At the ML-HSE06 with spin–orbit coupling level, the interface of InGaAs (In fraction 0.625) with GaAsP (P fraction 0.5) (substrate: GaP(001)) (remark: this method failed a lab check) shows an electron barrier from the first layer into the second of 0.71 eV. According to ML-HSE06 with spin–orbit coupling, the interface of GaAs with In$_{0.5625}$Ga$_{0.4375}$As$_{0.125}$P$_{0.875}$ (substrate: GaAs(001)) (remark: this method failed a lab check) has an electron barrier from the first layer into the second of 0.04 eV. At the ML-HSE06 with spin–orbit coupling level, the interface of AlGaAs (Al fraction 0.75) with GaAs (substrate: GaAs(110)) (remark: this method failed a lab check) shows an electron barrier from the first layer into the second of -0.22 eV. At the ML-HSE06 with spin–orbit coupling level, the interface of CdMgS (Cd fraction 0.0625) with GaAsSb (Sb fraction 0.0625) (substrate: GaAs(001)) (remark: this method failed a lab check) shows an electron barrier from the first layer into the second of -0.47 eV. At the ML-HSE06 with spin–orbit coupling level, the interface of AlGaAs (Al fraction 0.8125) with InGaP (In fraction 0.25) (substrate: InP(001)) (remark: this method failed a lab check) shows an electron barrier from the first layer into the second of -0.15 eV. At the ML-HSE06 with spin–orbit coupling level, the interface of HgCdTe (Hg fraction 0.3125) with MgTe (substrate: CdSe$_{0.625}$Te$_{0.375}$(001)) (remark: this method failed a lab check) shows an electron barrier from the first layer into the second of 1.39 eV. According to ML-HSE06 with spin–orbit coupling, the interface of MgS with MgSSe (Se fraction 0.125) (substrate: Si$_{0.25}$Ge$_{0.75}$(001)) (remark: this method failed a lab check) has an electron barrier from the first layer into the second of -0.04 eV. According to ML-HSE06 with spin–orbit coupling, the interface of In$_{0.125}$Al$_{0.4375}$Ga$_{0.4375}$N with Mg$_{0.0625}$Cd$_{0.25}$Zn$_{0.6875}$O (substrate: GaN(0001)) (remark: this method failed a lab check) has an electron barrier from the first layer into the second of -0.95 eV. At the ML-HSE06 with spin–orbit coupling level, In0.125Ga0.875As0.8125Sb0.1875/Zn0.25Cd0.125Mg0.625Se on InP(001) (remark: this method failed a lab check) shows an electron barrier from the first layer into the second of 0.55 eV. According to ML-HSE06 with spin–orbit coupling, the interface of InAs with Hg$_{0.25}$Cd$_{0.75}$S$_{0.375}$Se$_{0.625}$ (substrate: Si$_{0.6875}$Ge$_{0.3125}$(001)) (remark: this method failed a lab check) has an electron barrier from the first layer into the second of -0.20 eV. According to ML-HSE06 with spin–orbit coupling, the interface of Al$_{0.3125}$Ga$_{0.6875}$As$_{0.6875}$Sb$_{0.3125}$ with InAsP (P fraction 0.625) (substrate: Al$_{0.125}$Ga$_{0.875}$As(001)) (remark: this method failed a lab check) has an electron barrier from the first layer into the second of -0.64 eV. According to ML-HSE06 with spin–orbit coupling, InAs/In0.5625Al0.4375P on GaAs(001) (remark: this method failed a lab check) has an electron barrier from the first layer into the second of 0.84 eV.